Surrogate-model predictions

{"formula": "NbRh3 (111) [Pm-3m]/Rb2O (110) [Fm-3m]", "xc": "ML-predicted r2SCAN+rVV10", "remark": "this method failed a lab check: work of separation", "ideal work of separation [J/m²]": 1.54}
{"formula": "Fd-3m Mg2GeO4(110) on F-43m AlAs(110)", "xc": "ML-predicted r2SCAN+rVV10", "ideal work of separation [J/m²]": 2.27}
{"formula": "I4/mcm W2B(211) on Pm-3m BaMoO3(100)", "xc": "ML-predicted r2SCAN+rVV10", "ideal work of separation [J/m²]": 2.95}
{"formula": "Nb5Te4 (100) [I4/m]/Cu2SiS3 (010) [Cc]", "xc": "ML-predicted r2SCAN+rVV10", "remark": "this method failed a lab check: work of separation", "ideal work of separation [J/m²]": 0.59}
{"formula": "Ag(001) on W2B(101) (CuAl2 structure)", "xc": "ML-predicted r2SCAN+rVV10", "remark": "this method has passed no lab check, and failed one on pairs that react", "ideal work of separation [J/m²]": 2.98}
{"formula": "OsAl2 (101) [I4/mmm]/KErTe2 (0001) [R-3m]", "xc": "ML-predicted r2SCAN+rVV10", "ideal work of separation [J/m²]": 0.34}
{"formula": "Immm RbO(011) on R-3m SnSb2Te4(0001)", "xc": "ML-predicted r2SCAN+rVV10", "ideal work of separation [J/m²]": 0.33}
{"formula": "MgAl2C2 (0001) [P-3m1]/PdF4 (110) [Fdd2]", "xc": "ML-predicted r2SCAN+rVV10", "ideal work of separation [J/m²]": 3.75}
{"formula": "Im-3m Nb(110) on P63mc MgTe(11-20)", "xc": "ML-predicted r2SCAN+rVV10", "remark": "this method failed a lab check: work of separation", "ideal work of separation [J/m²]": 1.52}
{"formula": "Li (110) [Im-3m]/Pt2Si (112) [I4/mmm]", "xc": "ML-predicted r2SCAN+rVV10", "ideal work of separation [J/m²]": 2.77}
{"formula": "Re (0001)/VB (101) (CrB structure) interface", "xc": "ML-predicted r2SCAN+rVV10", "remark": "this method has passed no lab check, and failed one on pairs that react", "ideal work of separation [J/m²]": 4.83}
{"formula": "Ba2SnO4 (001) [I4/mmm]/PbSe (100) [Fm-3m]", "xc": "ML-predicted r2SCAN+rVV10", "ideal work of separation [J/m²]": 0.89}
{"formula": "CuAu (101)/W5Si3 (101) (W5Si3 structure) interface", "xc": "ML-predicted r2SCAN+rVV10", "remark": "this method has passed no lab check, and failed one on pairs that react", "ideal work of separation [J/m²]": 3.16}
{"formula": "P63/mmc Zr(10-10) on Immm RbO(011)", "xc": "ML-predicted r2SCAN+rVV10", "remark": "this method failed a lab check: work of separation", "ideal work of separation [J/m²]": 0.72}
{"formula": "HfC (100) [Fm-3m]/IrSi (101) [Pnma]", "xc": "ML-predicted r2SCAN+rVV10", "ideal work of separation [J/m²]": 2.93}
{"formula": "CaI2 (0001) [P-3m1]/CaMg2Sb2 (0001) [P-3m1]", "xc": "ML-predicted r2SCAN+rVV10", "ideal work of separation [J/m²]": 0.24}